# Values estimated by a neural network for possibly hypothetical materials (not calculations)

amorphous B0.7Ti0.3O1.65/SiGe heterojunction by ML-r2SCAN with hybrid band edges (remark: a learned potential made the glass; this method failed a lab check) -> conduction band offset (CBO, B0.7Ti0.3O1.65 relative to SiGe) 1.51 eV
amorphous Y0.6Hf0.4O1.7/ML WS2 heterojunction by ML-r2SCAN with hybrid band edges (remark: a learned potential made the glass; this method failed a lab check) -> conduction band offset (CBO, Y0.6Hf0.4O1.7 relative to WS2) 2.86 eV
amorphous Ra2Lu2O5/InGaP2 heterojunction by ML-r2SCAN with hybrid band edges (remark: a learned potential made the glass; this method failed a lab check) -> conduction band offset (CBO, Ra2Lu2O5 relative to InGaP2) 1.30 eV
amorphous La0.8Ti0.2O1.6/Si heterojunction by ML-r2SCAN with hybrid band edges (remark: a learned potential made the glass; this method failed a lab check) -> conduction band offset (CBO, La0.8Ti0.2O1.6 relative to Si) 1.84 eV
amorphous Ge0.6Ga0.4S1.1N0.47 on GaP by ML-r2SCAN with hybrid band edges (remark: a learned potential made the glass; this method failed a lab check) -> conduction band offset (CBO, Ge0.6Ga0.4S1.1N0.47 relative to GaP) 0.65 eV
amorphous La0.6Lu0.4O1.5/InAlAs2 heterojunction by ML-r2SCAN with hybrid band edges (remark: a learned potential made the glass; this method failed a lab check) -> conduction band offset (CBO, La0.6Lu0.4O1.5 relative to InAlAs2) 1.81 eV
amorphous Al2Ti2O7/InGaAs2 heterojunction by ML-r2SCAN with hybrid band edges (remark: a learned potential made the glass; this method failed a lab check) -> conduction band offset (CBO, Al2Ti2O7 relative to InGaAs2) 1.91 eV
amorphous Al0.7Sn0.3O0.37N0.86 on 4H-SiC by ML-r2SCAN with hybrid band edges (remark: a learned potential made the glass; this method failed a lab check) -> conduction band offset (CBO, Al0.7Sn0.3O0.37N0.86 relative to 4H-SiC) -0.86 eV
amorphous Ti0.9B0.1O1.95 on 4H-SiC by ML-r2SCAN with hybrid band edges (remark: a learned potential made the glass; this method failed a lab check) -> conduction band offset (CBO, Ti0.9B0.1O1.95 relative to 4H-SiC) -0.33 eV
amorphous Sr0.7La0.3O0.99N0.11 on Ge by ML-r2SCAN with hybrid band edges (remark: a learned potential made the glass; this method failed a lab check) -> conduction band offset (CBO, Sr0.7La0.3O0.99N0.11 relative to Ge) 1.44 eV
amorphous SnxZr1−xO2 (x = 0.6)/Ge heterojunction by ML-r2SCAN with hybrid band edges (remark: a learned potential made the glass; this method failed a lab check) -> conduction band offset (CBO, Sn0.6Zr0.4O2 relative to Ge) 0.43 eV
amorphous Pr0.6Y0.4O1.5/InGaAs2 heterojunction by ML-r2SCAN with hybrid band edges (remark: a learned potential made the glass; this method failed a lab check; 4f levels left out) -> conduction band offset (CBO, Pr0.6Y0.4O1.5 relative to InGaAs2) 2.55 eV
amorphous P0.7Y0.3O2 on Ge by ML-r2SCAN with hybrid band edges (remark: a learned potential made the glass; this method failed a lab check) -> conduction band offset (CBO, P0.7Y0.3O2 relative to Ge) 4.47 eV
amorphous Hf0.7Nb0.3Te2.15/ML WSe2 heterojunction by ML-r2SCAN with hybrid band edges (remark: a learned potential made the glass; this method failed a lab check) -> conduction band offset (CBO, Hf0.7Nb0.3Te2.15 relative to WSe2) 0.81 eV
amorphous Y0.6Ge0.4O1.7/Ge heterojunction by ML-r2SCAN with hybrid band edges (remark: a learned potential made the glass; this method failed a lab check) -> conduction band offset (CBO, Y0.6Ge0.4O1.7 relative to Ge) 2.12 eV
amorphous Hf0.9Ac0.1O1.95 on GaN by ML-r2SCAN with hybrid band edges (remark: a learned potential made the glass; this method failed a lab check) -> conduction band offset (CBO, Hf0.9Ac0.1O1.95 relative to GaN) 1.87 eV
amorphous Ti0.7Sc0.3O1.85/4H-SiC heterojunction by ML-r2SCAN with hybrid band edges (remark: a learned potential made the glass; this method failed a lab check) -> conduction band offset (CBO, Ti0.7Sc0.3O1.85 relative to 4H-SiC) -0.32 eV
amorphous Zr0.6Al0.4O1.1N0.47/ML WS2 heterojunction by ML-r2SCAN with hybrid band edges (remark: a learned potential made the glass; this method failed a lab check) -> conduction band offset (CBO, Zr0.6Al0.4O1.1N0.47 relative to WS2) 1.27 eV
amorphous Ba0.6La0.4O1.2/4H-SiC heterojunction by ML-r2SCAN with hybrid band edges (remark: a learned potential made the glass; this method failed a lab check) -> conduction band offset (CBO, Ba0.6La0.4O1.2 relative to 4H-SiC) -0.39 eV
amorphous Ga0.6Si0.4O1.24N0.31/GaN heterojunction by ML-r2SCAN with hybrid band edges (remark: a learned potential made the glass; this method failed a lab check) -> conduction band offset (CBO, Ga0.6Si0.4O1.24N0.31 relative to GaN) 1.48 eV
amorphous GeO2/Ga2AsSb heterojunction by ML-r2SCAN with hybrid band edges (remark: a learned potential made the glass; this method failed a lab check) -> conduction band offset (CBO, GeO2 relative to Ga2AsSb) 1.26 eV
amorphous Si0.8Sm0.2O1.16N0.5/GaN heterojunction by ML-r2SCAN with hybrid band edges (remark: a learned potential made the glass; this method failed a lab check; 4f levels left out) -> conduction band offset (CBO, Si0.8Sm0.2O1.16N0.5 relative to GaN) 2.85 eV
amorphous AlO1.09N0.27/InAs heterojunction by ML-r2SCAN with hybrid band edges (remark: a learned potential made the glass; this method failed a lab check) -> conduction band offset (CBO, Al1O1.09N0.27 relative to InAs) 3.22 eV
amorphous La0.6N0.4O1.5/GaN heterojunction by ML-r2SCAN with hybrid band edges (remark: a learned potential made the glass; this method failed a lab check) -> conduction band offset (CBO, La0.6N0.4O1.5 relative to GaN) 1.44 eV